Within ML-DFT (r2SCAN), CoPt4Pd [P4/mmm, no. 123] is found to have a ρλ along the most favorable axis of 4.91 ×10⁻¹⁶ Ω m².
Ca5Cu2Ge2 [Amm2, no. 38] was studied in ML-DFT (r2SCAN), where its ρλ along the most favorable axis equals 20.4 ×10⁻¹⁶ Ω m².
Ta3RuRh2Ga3 [P-62m, no. 189] was studied in ML-DFT (r2SCAN), where its ρλ along the most favorable axis equals 14.4 ×10⁻¹⁶ Ω m².
Within ML-DFT (r2SCAN), CuAu2Ga8 [Immm, no. 71] is found to have a ρλ along the most favorable axis of 10.6 ×10⁻¹⁶ Ω m².